Values estimated by a neural network for possibly hypothetical materials.

crystal  symmetry  method  remark  result
C$_{13}$H$_{19}$Cl$_2$NO  P$\bar{1}$, #2  ML-r²SCAN+rVV10  -  estimated band gap 3.55 eV
I4/mcm TiSb2(101) on P63/mmc BaAgP(10-12), fit 4  -  ML-r²SCAN+rVV10 with HSE06 band edges  this method failed a lab check  electron barrier 0.48 eV